Formula & Symmetry & Case & Theory & Work function [eV] \\
\hline
Ru$_{12}$Pd$_4$Al$_{18}$Ca$_3$ & C2/m & (100) facet & ML-DFT-r2SCAN & 3.46 \\